Calculated results with some random noise added

wurtzite GaN, F on the N sublattice directly beside Al at a site normally held by Ga / approximate HSE06 / energy released by the reaction Al_Ga(0) + F_N(+2) → Al_Ga–F_N(+2) -0.26 eV
alpha-Al2O3 [R-3c], C_Al substitution paired with zinc in place of one aluminum atom / approximate HSE06 / binding energy in the neutral charge state 4.7 eV
diamond cubic Si, boron substituting for silicon next to a nickel interstitial / approximate HSE06 / binding energy (positive if they attract) (B_Si(-1) + Ni_i(0) → B_Si–Ni_i(-1)) -0.28 eV
Hf0.5Zr0.5O2 in hafnia's polar orthorhombic form, with Hf and Zr in alternate (001) planes, Si_Hf-W_Hf pair / approximate HSE06 (remark: some electrons of Si_Hf–W_Hf(-6) may be the host's own; Si_Hf–W_Hf(-6) may not be converged; the host may rearrange around Si_Hf–W_Hf(-6); some electrons of Si_Hf(-2) may be the host's own; some electrons of W_Hf(-4) may be the host's own) / binding energy (positive if they attract) (Si_Hf(-2) + W_Hf(-4) → Si_Hf–W_Hf(-6)) -0.28 eV
monoclinic HfO2, Sn_Hf-Ti_Hf pair / approximate HSE06 / binding energy of the neutral pair -0.17 eV
3C-SiC [F-43m], B on C's site next to N on C's site / approximate HSE06 / neutral complex dissociation energy 2.23 eV